Sn<sub>2</sub>MoS<sub>7</sub> [P2<sub>1</sub>/m] by ML-r2SCAN+rVV10 → energy gain of the FM state over the most stable alternative spin configuration -7 meV per magnetic atom
AgGaSe2 [P-4m2] by ML-HSE → predicted smallest direct gap including spin–orbit coupling (SOC) 0.80 eV
melt-quenched amorphous ITZO (In:Zn:Sn = 45:34:21) by ML-r2SCAN+rVV10 (remark: a learned potential made the glass) → bond length (mean) 2.093 Å
CaIrSiN [P4/nmm] by ML-r²SCAN → interband ε<sub>2</sub> at 1 eV 9.8
HfIn<sub>3</sub>C<sub>4</sub> [Cmmm] by ML-r²SCAN → total DOS at the Fermi energy calculated with SOC 0.246 per eV per atom
Sr3GaSi5Au6 [I4/mmm] by ML-r²SCAN → reflectivity (650 nm) 52.2 %
Mg<sub>6</sub>TmBi<sub>2</sub> [Immm] by ML-r2SCAN+rVV10 → lowest principal unscreened plasma frequency 3.30 eV
Li4BiScO6 [P21] by ML-r2SCAN shifted to the HSE06 gap → long-wavelength limit of the optical refractive index n<sub>∞</sub> 1.97